CaHf(GaO3)2 (R-3, #148) by ML-r2SCAN shifted to the HSE06 gap -> optical anisotropy Δn in the long-wavelength limit 0.077
Rb2AsTe2 (Pnma) by ML-r2SCAN+rVV10 shifted to the HSE06 gap -> optical anisotropy Δn in the long-wavelength limit 0.45
Na3DyGe2O7 (P63/mcm, #193) by ML-r2SCAN shifted to the HSE06 gap -> optical anisotropy Δn in the long-wavelength limit 0.0068
InSeF (P-6m2, #187) by ML-r2SCAN shifted to the HSE06 gap -> optical anisotropy Δn in the long-wavelength limit 0.264
Cs3RbTe2Se3S (P4/nmm, #129) by ML-r2SCAN+rVV10 shifted to the HSE06 gap -> optical anisotropy Δn in the long-wavelength limit 0.64
barium orthothiosilicate (Pnma, #62) by ML-r2SCAN shifted to the HSE06 gap -> optical anisotropy Δn in the long-wavelength limit 0.043
SrBi3O4F3 (I4mm, #107) by ML-r2SCAN+rVV10 shifted to the HSE06 gap -> optical anisotropy Δn in the long-wavelength limit 0.124
Rb2VO(P2O7) (Pnma, #62) by ML-r2SCAN+U shifted to the HSE06 gap -> optical anisotropy Δn in the long-wavelength limit 0.072
Fr3CoF6 (Immm, #71) by ML-r2SCAN+U shifted to the HSE06 gap -> optical anisotropy Δn in the long-wavelength limit 0.0149
C14H18N4Se2 (P-1, #2) by ML-r2SCAN+rVV10 shifted to the HSE06 gap -> optical anisotropy Δn in the long-wavelength limit 0.35
CaAgLaSe3 (C2/m, #12) by ML-r2SCAN shifted to the HSE06 gap -> optical anisotropy Δn in the long-wavelength limit 0.046
LiCa2Co2N3 (C2/c, #15) by ML-r2SCAN shifted to the HSE06 gap -> optical anisotropy Δn in the long-wavelength limit 0.63
Mn2CdBr6 (C2/m, #12) by ML-r2SCAN+U+rVV10 shifted to the HSE06 gap -> optical anisotropy Δn in the long-wavelength limit 0.046
MgAlSbTe (R3m, #160) by ML-r2SCAN+rVV10 shifted to the HSE06 gap -> optical anisotropy Δn in the long-wavelength limit 0.038
C12H14AgN7O3 (C2/c) by ML-r2SCAN+rVV10 shifted to the HSE06 gap -> optical anisotropy Δn in the long-wavelength limit 0.31
YVO2(SeO3)2 (Pm, #6) by ML-r2SCAN shifted to the HSE06 gap -> optical anisotropy Δn in the long-wavelength limit 0.193
LiEuNb4O12 (C2/c) by ML-r2SCAN shifted to the HSE06 gap -> optical anisotropy Δn in the long-wavelength limit 0.049
TlAg5S3 (P-62c, #190) by ML-r2SCAN shifted to the HSE06 gap -> optical anisotropy Δn in the long-wavelength limit 0.058
Sb3P6TeO24 (R3, #146) by ML-r2SCAN shifted to the HSE06 gap -> optical anisotropy Δn in the long-wavelength limit 0.044
B20H16Br2CoN8S2 (P-1, #2) by ML-r2SCAN+rVV10 shifted to the HSE06 gap -> optical anisotropy Δn in the long-wavelength limit 0.115
BaZn(WO4)2 (P-3, #147) by ML-r2SCAN shifted to the HSE06 gap -> optical anisotropy Δn in the long-wavelength limit 0.035
Ni2FeF6 (Pbcn, #60) by ML-r2SCAN+U shifted to the HSE06 gap -> optical anisotropy Δn in the long-wavelength limit 0.0156
C6H3OAs (Pnma, #62) by ML-r2SCAN+rVV10 shifted to the HSE06 gap -> optical anisotropy Δn in the long-wavelength limit 0.221
Na(InH3)Cl (P21/m, #11) by ML-r2SCAN+rVV10 shifted to the HSE06 gap -> optical anisotropy Δn in the long-wavelength limit 0.110